Estimates from a network trained on simulations for known or invented materials

trigonal NiSiSn2 in P-3m1, trigonal
functional: ML-r²SCAN
minimum Drude plasma frequency over polarization directions: 5.09 eV

tetragonal Ni5SiSb in P4/mmm, tetragonal
functional: ML-r²SCAN
minimum Drude plasma frequency over polarization directions: 3.61 eV

orthorhombic vanadium arsenide in Pnma, orthorhombic
functional: ML-r²SCAN
minimum Drude plasma frequency over polarization directions: 1.24 eV

rhombohedral Zr6O in R-3, rhombohedral
functional: ML-r²SCAN
minimum Drude plasma frequency over polarization directions: 1.87 eV

Ba4AuBi3 in P4/mmm
functional: ML-r²SCAN
minimum Drude plasma frequency over polarization directions: 1.12 eV

tetragonal BaScGa12 in P4/mmm, tetragonal
functional: ML-r²SCAN
minimum Drude plasma frequency over polarization directions: 2.33 eV

monoclinic CuNiS4 in C2/m, monoclinic
functional: ML-r²SCAN
minimum Drude plasma frequency over polarization directions: 2.52 eV

hexagonal Ca2Au6Ge3 in P-62m, hexagonal
functional: ML-r²SCAN
minimum Drude plasma frequency over polarization directions: 3.46 eV

orthorhombic SrMgSn2 in Pnma, orthorhombic
functional: ML-r²SCAN
minimum Drude plasma frequency over polarization directions: 1.42 eV

Ca8Au2C3 in C2/m
functional: ML-r²SCAN
minimum Drude plasma frequency over polarization directions: 1.57 eV

Y3ScTi4 in P4/mmm
functional: ML-r²SCAN
minimum Drude plasma frequency over polarization directions: 1.54 eV

orthorhombic Be3Ag4Sb4 in Immm, orthorhombic
functional: ML-r2SCAN+rVV10
minimum Drude plasma frequency over polarization directions: 1.94 eV

tetragonal Ti2Co3NiGe2 in I4mm, tetragonal
functional: ML-r²SCAN
minimum Drude plasma frequency over polarization directions: 2.00 eV

La5Al12ZnFe4 in R3m
functional: ML-r²SCAN
minimum Drude plasma frequency over polarization directions: 1.53 eV

monoclinic Pt8SbAs2 in C2/m, monoclinic
functional: ML-r²SCAN
minimum Drude plasma frequency over polarization directions: 3.04 eV

tetragonal Sc2PtI in P4/mmm, tetragonal
functional: ML-r²SCAN
minimum Drude plasma frequency over polarization directions: 1.82 eV